However they are worded, all statements below give machine-learned estimates of the named method's results, not calculations or measurements. Some random noise has been added.

For reference, the ML-HSE06 interstitial trapping energy (energy before capture minus energy after, neutral charge states throughout) for a single Sb4V defect in diamond-cubic Ge (Fd-3m, No. 227) after capturing the O_i defect is 1.1 eV.
The ML-HSE06 value of the binding energy of the complex for neutral defects (positive means attraction) for the antimony-carbon pair (Sb_La–C_i) in A-lanthanum oxide is 3.7 eV.
Next is interstitial Mo held at the dopant-decorated vacancy SnV in diamond-cubic Ge (Fd-3m), where ML-HSE06 puts the interstitial trapping energy (energy before capture minus energy after, neutral charge states throughout) at about 2.60 eV.
When Mn on Ge's site next to interstitial Sc in zinc-blende SiGe (F-43m, an ordered alloy) is treated with ML-HSE06, the binding energy E$_{b}$ for neutral pair from neutral constituents (positive if bound) is 2.68 eV.
In this work, the best-site segregation energy (interface minus semiconductor interior) for a single Ti interstitial at the interface of TiO2 on Si(100) (remark: an idealized interface; a learned potential made the glass) at the ML-r2SCAN level is -1.8 eV.
For the total binding energy (energy released on assembling the neutral cluster from isolated neutral defects) of the NSV cluster in α-Ge, ML-HSE06 yields 3.6 eV.
The ML-r²SCAN+rVV10 prediction for the interfacial work of separation (both surfaces relaxed, impurity retained by the one that binds it more strongly) of an interface holding 5.9 F atoms per square nanometre between Au(001) and IrO2(100) (remark: this method has passed no lab check, and failed one on pairs that react) is about 1.67 J/m^2.
For the E$_{bind}$ (neutral defects, positive = bound) for a vacancy of P next to Fe on Ga's site in zinc-blende GaP (F-43m), the ML-HSE06 value is about 0.4 eV.
In this work, the pairing energy for neutral defects (positive means attraction) for interstitial zirconium next to interstitial aluminum (Zr$_{\mathrm{i}}$–Al$_{\mathrm{i}}$) in zinc-blende GaSb at the ML-HSE06 level is 1.3 eV.
For the Eb (neutral pair from neutral constituents, positive means attraction) of Si on C's site next to interstitial Zr in C (Fd-3m), ML-HSE06 yields 0.8 eV.
